# Neural-network predictions for known or invented materials

LaScO3 (Pnma), interstitial O
functional: ML-hybrid DFT (HSE06)
remark: further charges may be stable
ε(+/0) − Ev: 0.54 eV

Cu₂In₂TeS₃ (#5), interstitial Li atom
functional: an ML model of the study of a defect (r²SCAN, against HSE06's band edges)
remark: further charges may be stable
mid-gap defect formation energy in the most favourable chemical-potential limit: 0.78 eV

ZnBe15O16 (P-4m2)
functional: ML-HSE06 with spin-orbit coupling where it matters, averaged at 300 K, over all directions
HSE06 mean hole effective mass mh*: 1.71 m_e

YMoO₄ (#14)
functional: ML-r²SCANh
remark: without LO-TO splitting
maximum zone-center phonon frequency (no LO-TO splitting): 831 cm⁻¹

Sb (#166), dilute Cr solute
functional: ML-r²SCAN+rVV10
solution enthalpy referenced to the pure solute element: 1.01 eV

Nb3Co4Ge2 (P-3m1)
functional: ML-DFT (r2SCAN)
plasma frequency: 2.14 eV

Ra₂Sn₃O₈ (#12)
functional: ML-r²SCAN+rVV10
estimated Eg: 2.64 eV

AlTlAgTe₂P (#2)
functional: ML-r²SCAN+rVV10
estimated Eg: 0.69 eV